In place of calculations or measurements, all entries below give a machine-learned model's estimate of what the named method would yield. Some random noise has been added.

Question: For B-terminated AlB2(0001) covered first with Cr impurities at 1.2e15 cm⁻² and then with Al(111) (remark: not checked against measurements), what is the relaxed work of adhesion in estimated r2SCAN? Answer: 3.8 J/m2.
The short answer is that the estimated r²SCAN+rVV10 interfacial work of separation (both surfaces relaxed, impurity retained by the one that binds it more strongly) for Pt(111)/polar orthorhombic hafnia-structured ZrO2(210) with 0.44 ML of Si between film and substrate (remark: this method failed a lab check: a work of adhesion's change between two substrates) is 2.1 J/m2.
The estimated HSE06 prediction for the binding energy (positive if they attract) (between neutral defects) of a nitrogen atom occupying a silicon lattice site adjacent to a carbon interstitial defect in zinc blende Si0.5Ge0.5 (ordered alloy structure) is about 2.8 eV.
The predicted relaxed film-substrate work of separation for the Ir(111)/RuB2(110) boundary decorated with 7.6 Cl atoms per square nanometre (remark: not checked against measurements), using estimated r2SCAN, is 0.3 J/m2.
Based on estimated HSE06, the pair stabilization energy (energy saved by combining two neutral defects into a neutral complex) for Cr at a site normally held by Te adjacent to one S atom in place of a host Mo atom in MoTe2 monolayer is estimated at 2.4 eV.
Property: binding energy (positive if they attract) (between neutral defects); system: the V_Hf–H_O pair in zircon-type HfSiO₄; estimated HSE06 value: 4.7 eV.
In the estimated r2SCAN description of a film of In(101) on Sr-terminated SrMoO3(001) with a sheet density of 3.8e14 N atoms per cm² at the interface (remark: not checked against measurements), the work of separation after relaxation is 0.93 J/m2.
